Task: estimate the ML-r2SCAN+rVV10 result for MoSi<sub>2</sub>N<sub>4</sub> monolayer contacted by arsenic(0001).
Answer: unrelaxed work of separation W<sub>sep</sub> 0.26 J m-2

Task: estimate the ML-r2SCAN+rVV10 result for WSi<sub>2</sub>N<sub>4</sub> monolayer contacted by molybdenum(111).
Answer: unrelaxed work of separation W<sub>sep</sub> 0.47 J m-2

Q: What does ML-r2SCAN+rVV10 give for monolayer Sb2Te3 on Td-MoTe2?
A: The unrelaxed work of separation W<sub>sep</sub> is 0.27 J m-2.

Q: What does ML-r2SCAN+rVV10 give for germanium monosulfide monolayer contacted by 1T-TaS<sub>2</sub>?
A: The unrelaxed work of separation W<sub>sep</sub> is 0.33 J m-2.

Task: estimate the ML-r2SCAN+rVV10 result for bismuth oxyiodide monolayer contacted by titanium diselenide.
Answer: unrelaxed work of separation W<sub>sep</sub> 0.24 J m-2

Q: What does ML-r2SCAN+rVV10 give for bismuth oxyiodide monolayer contacted by arsenic(0001)?
A: The unrelaxed work of separation W<sub>sep</sub> is 0.23 J m-2.

Task: estimate the ML-r2SCAN+rVV10 result for tin monoxide monolayer contacted by titanium(0001).
Answer: unrelaxed work of separation W<sub>sep</sub> 1.74 J m-2

Q: What does ML-r2SCAN+rVV10 give for WSi<sub>2</sub>N<sub>4</sub> monolayer contacted by ruthenium(0001)?
A: The unrelaxed work of separation W<sub>sep</sub> is 0.50 J m-2.